ML-r²SCAN+rVV10 predicts that AgBrCl2 (R-3m) has a predicted least direct gap of 1.09 eV.
ML-r²SCAN gives BaSr3Sn2 (Pmc21) a predicted least direct gap of 0.43 eV.
ML-r²SCAN+rVV10 gives LiPtBrF4 (C2/m) a predicted least direct gap of 1.60 eV.
ML-r²SCAN gives Ca5HfNb2N8 (P2_1/c) a predicted least direct gap of 1.15 eV.